Surrogate-model predictions

Calculations on cubic La(110)/rhombohedral Ni$_3$C(11$\bar{2}$3) with estimated r2SCAN+rVV10 yield a W$_{sep}$ of 3.58 J/m^2.

Calculations on WB(112) (α-MoB structure) covered by AgMg(110) with estimated r2SCAN+rVV10 (remark: this method has passed no lab check, and failed one on pairs that react) yield a W$_{sep}$ of 2.46 J/m^2.

With estimated r2SCAN+rVV10, we obtain for bcc Nb(110)/trigonal SrMg$_2$Bi$_2$(0001) (remark: this method failed a lab check: work of separation) a W$_{sep}$ of 1.64 J/m^2.

Calculations on SnO$_2$(110) (rutile structure) covered by Al$_3$Sc(111) with estimated r2SCAN+rVV10 (remark: this method failed a lab check: a work of adhesion's change between two substrates) yield a W$_{sep}$ of 2.24 J/m^2.

Calculations on trigonal Li$_2$ZrF$_6$(10$\bar{1}$0)/trigonal Mg$_4$Ta$_2$O$_9$(0001) with estimated r2SCAN+rVV10 yield a W$_{sep}$ of 0.87 J/m^2.

Calculations on Heusler Co$_2$MnGe(100)/tetragonal Ta$_2$B(101) with estimated r2SCAN+rVV10 yield a W$_{sep}$ of 5.4 J/m^2.

Calculations on hexagonal V$_2$AlC(0001)/AlB2-type ThNi$_2$(10$\bar{1}$1) with estimated r2SCAN+rVV10 yield a W$_{sep}$ of 3.89 J/m^2.

With estimated r2SCAN+rVV10, we obtain for cubic TaIr$_3$(110)/tetragonal Mn$_2$Au(001) a W$_{sep}$ of 4.82 J/m^2.

Calculations on L12 ThRh$_3$(110)/mullite-type Bi$_2$Al$_4$O$_9$(100) with estimated r2SCAN+rVV10 (remark: this method failed a lab check: work of separation) yield a W$_{sep}$ of 2.66 J/m^2.

With estimated r2SCAN+rVV10, we obtain for Pnnm CrB4(100) on Pnma IrGe(011) a W$_{sep}$ of 4.1 J/m^2.

Calculations on tetragonal RbAlF$_4$(001)/rhombohedral GaF$_3$(01$\bar{1}$2) with estimated r2SCAN+rVV10 yield a W$_{sep}$ of 0.22 J/m^2.

With estimated r2SCAN+rVV10, we obtain for scheelite-type CaZnF$_4$(001)/rhombohedral Bi$_2$Te$_3$(0001) a W$_{sep}$ of 0.28 J/m^2.

Calculations on P63/mmc Tc(0001) on Pm-3m Ti3AlN(110) with estimated r2SCAN+rVV10 yield a W$_{sep}$ of 4.84 J/m^2.

With estimated r2SCAN+rVV10, we obtain for C2/m TaAs2(10-1) on P-3m1 NiTe2(0001) a W$_{sep}$ of 0.54 J/m^2.

Calculations on fcc Ag(100)/hexagonal LaZn$_5$(0001) with estimated r2SCAN+rVV10 yield a W$_{sep}$ of 2.29 J/m^2.

With estimated r2SCAN+rVV10, we obtain for hexagonal WC(11$\bar{2}$0)/cubic SrS(100) (remark: this method failed a lab check: work of separation) a W$_{sep}$ of 1.21 J/m^2.

Calculations on hexagonal Ti(10$\bar{1}$0)/cubic PbTe(100) with estimated r2SCAN+rVV10 (remark: this method failed a lab check: work of separation) yield a W$_{sep}$ of 2.19 J/m^2.

With estimated r2SCAN+rVV10, we obtain for monoclinic Ta$_6$S(001)/fcc Au(110) a W$_{sep}$ of 4.48 J/m^2.

With estimated r2SCAN+rVV10, we obtain for hexagonal Ru(10$\bar{1}$1)/orthorhombic NiGe(011) a W$_{sep}$ of 3.58 J/m^2.

Calculations on fcc Pt(110)/orthorhombic PtSi(100) with estimated r2SCAN+rVV10 yield a W$_{sep}$ of 4.4 J/m^2.

Calculations on cubic PdCu$_3$(100)/orthorhombic Sn$_2$S$_3$(001) with estimated r2SCAN+rVV10 (remark: this method failed a lab check: work of separation) yield a W$_{sep}$ of 1.55 J/m^2.

With estimated r2SCAN+rVV10, we obtain for rhombohedral KLaTe$_2$(10$\bar{1}$1)/tetragonal La$_2$O$_2$Te(103) a W$_{sep}$ of 0.69 J/m^2.

Calculations on Im-3m W(110) on P63/mmc SrCuAs(10-10) with estimated r2SCAN+rVV10 (remark: this method failed a lab check: work of separation) yield a W$_{sep}$ of 2.07 J/m^2.

With estimated r2SCAN+rVV10, we obtain for P-3m1 Ti2O(10-10) on P63/mmc Hf3Al3C5(0001) a W$_{sep}$ of 3.8 J/m^2.